According to ML-r²SCAN, a neutral missing O atom in PuTeO5 in #14 (under oxygen-rich conditions) has a formation energy E_f of 2.13 eV.
According to ML-r2SCAN+rVV10, a neutral N vacancy in S17H15ZnNO6 in C2/c (N-rich) has a formation energy E_f of 1.59 eV.
According to ML-r2SCAN+D4, a neutral missing Se atom in MoSe in #176 (under selenium-rich conditions) has a formation energy E_f of 2.92 eV.
According to ML-r²SCAN, a neutral missing vanadium atom in Ni9VMg2 in #123 (under vanadium-rich conditions) has a formation energy E_f of 2.95 eV.